Estimated by a model fitted to DFT

zinc selenide (ZnSe), C diffusing interstitially, neutral
functional: estimated r2SCAN meta-GGA
migration barrier: 1.03 eV

SiO2 (P3221), As migration by the interstitial mechanism, α-quartz, charge +3
functional: ML-predicted HSE06 hybrid DFT
migration barrier: 0.77 eV